formula	symmetry	case	theory	remark	result
K8LiSbICl11	I-4	-	ML-r²SCAN+rVV10	-	hole eff. mass 10 m_0
R-3m PdCoO2(01-12) on R-3m RbPrSe2(0001)	-	-	ML-r²SCAN+rVV10	this method failed a lab check	work of interfacial separation 0.4 J m-2
copper(110) contact to single-layer bismuth oxybromide	-	-	ML-r²SCAN+rVV10	-	unrelaxed W_sep 0.5 J m-2
MgSbO2Cl	#11	-	ML-r²SCAN+rVV10	-	formation enthalpy -2.0 eV/atom
ZnGe2I6	#43	Te_I	an ML model of the study of a defect (r²SCAN+rVV10, against HSE06's band edges, with one trapped carrier's self-interaction removed)	further charges may be stable	ΔHf of the defect at EF = E_VBM + Eg/2 in its most favorable growth limit 0.2 eV
InGaAs2 with a Zr0.9Ta0.1O2.05 overlayer	-	-	ML-r²SCAN with hybrid band edges, after melting in r²SCAN	this method failed a lab check	conduction-edge offset (Zr0.9Ta0.1O2.05 minus InGaAs2) 2.3 eV
(10-10)-oriented AgCoS2 surface	#194	from the bulk band edges	ML-r²SCAN+U	-	ionisation energy 5.7 eV
CsCdAuS2	Pcca	-	ML-DFT-HSE06	-	electronic part of the relative permittivity (εel) 4.5
Hf3Zn electrode on alumina	-	-	ML-DFT-r2SCAN	a learned potential made the glass; this method failed a lab check	eWF 3.7 eV
Nb-doped TiO2 glass (2 cation % Nb)	-	-	ML-r²SCAN with HSE06's shift	a learned potential made the glass; this method failed a lab check	estimated Tauc gap 4.0 eV
(001)-oriented Sr2NbO4 surface	#64	-	ML-DFT-r2SCAN	-	γ_surf 0.9 J m-2
Ba3ScInW2O12	R3m	-	ML-DFT-r2SCAN	-	electron band mass 2.3 m_0
Hf3Zr electrode on zirconia	-	-	ML-DFT-r2SCAN	a learned potential made the glass; this method failed a lab check	eWF 3.7 eV
(Sc0.56Al0.27Y0.17)2O3 glass	-	-	ML-r²SCAN with HSE06's shift	a learned potential made the glass; this method failed a lab check	estimated Tauc gap 5.6 eV
CuZn26C27	#216	-	ML-DFT-HSE06	-	estimated band gap Eg 0.0 eV
(100)-oriented Cs2Te2O7 surface	#74	-	ML-DFT-r2SCAN	-	ionisation energy 5.4 eV